Formula, Functional, Remark, Formation energy [eV/atom]
"a-CH (atomic ratio C:H = 97:3, mass density 2.608 g cm⁻³)", ML-r2SCAN+rVV10, a learned potential made the glass, 0.6
amorphous Zr68Y16Hf12Ti4 oxide, ML-r2SCAN+rVV10, a learned potential made the glass, -3.7
a-Si0.4Ta0.35P0.17Ge0.08O2.26, ML-r2SCAN+rVV10, a learned potential made the glass, -2.8
amorphous Cu0.51Ta0.24Al0.15W0.1 alloy, ML-DFT (r2SCAN), a learned potential made the glass, 0.1
a-W0.66Y0.21N0.13, ML-DFT (r2SCAN), a learned potential made the glass, 0.1
a-Hf0.5Ta0.31Ti0.19O2.16, ML-r2SCAN+rVV10, a learned potential made the glass, -3.4
amorphous Al70La13Si12Sr5 oxynitride with 40% N, ML-r2SCAN+rVV10, a learned potential made the glass, -2.5
a-In0.65Zn0.21Ge0.07Hf0.07O1.47, ML-r2SCAN+rVV10, a learned potential made the glass, -1.9
a-In0.43Sn0.38Ge0.19O1.78, ML-r2SCAN+rVV10, a learned potential made the glass, -1.8
amorphous Co0.62Mg0.2Mo0.15B0.03 alloy, ML-DFT (r2SCAN), a learned potential made the glass, 0.2
a-Zr0.65Nb0.23La0.12O2.06, ML-r2SCAN+rVV10, a learned potential made the glass, -3.5
a-La0.66Sc0.34Ox, ML-r2SCAN+rVV10, a learned potential made the glass, -3.7
a-Ge0.42Te0.34Se0.24, ML-r2SCAN+rVV10, a learned potential made the glass, 0.0
a-Ti0.73Si0.23Sr0.04O1.96, ML-r2SCAN+rVV10, a learned potential made the glass, -3.2
glassy (ZrO2)0.684(Bi2O3)0.316, ML-r2SCAN+rVV10, a learned potential made the glass, -2.6
"amorphous Si16C65H19 (at.%, ρ = 2.582 g/cm³)", ML-r2SCAN+rVV10, a learned potential made the glass, 0.4
amorphous Sb10Ge11Te79, ML-r2SCAN+rVV10, a learned potential made the glass, 0.1
amorphous Ge52In48 oxide, ML-r2SCAN+rVV10, a learned potential made the glass, -1.8
amorphous Y62H23C6N9 at 2.295 g/cm³, ML-r2SCAN+rVV10, a learned potential made the glass, -0.5
a-Ge0.44Se0.37Te0.19, ML-r2SCAN+rVV10, a learned potential made the glass, -0.1
amorphous Zn45W25Hf25Ba5 oxide, ML-r2SCAN+rVV10, a learned potential made the glass, -2.5
a-Sn0.6Ga0.29Al0.11O1.8, ML-r2SCAN+rVV10, a learned potential made the glass, -1.9
amorphous Bi72Ni16Fe12 oxide, ML-r2SCAN+rVV10, a learned potential made the glass, -1.4
amorphous aluminum silicon oxynitride (Al0.78Si0.22O1.092N0.345), ML-r2SCAN+rVV10, a learned potential made the glass, -2.7